# Properties predicted by machine learning for materials that may not exist (not first-principles results)

Within ML-DD-RSH-CAM, N_O in indium phosphate (InPO4) (space group Cmcm) (remark: further charges may be stable) is found to have a transition level above valence band (0/-1) of 3.75 eV.

Te vacancy in Ba3PbTe4 (space group Cmcm) (in the growth that favours it most) was studied in ML-r2SCAN with HSE06 band edges (remark: further charges may be stable), where its formation energy with Fermi level in mid gap equals 1.37 eV.

Within ML-DFT (r2SCAN), RhSi deposited on SiGe(110) is found to have an interface energy of 1.21 J/m².

Mg_In in IIn3O4 (space group P63) was studied in ML-DD-RSH-CAM (remark: further charges may be stable), where its transition level above valence band (0/-1) equals 0.87 eV.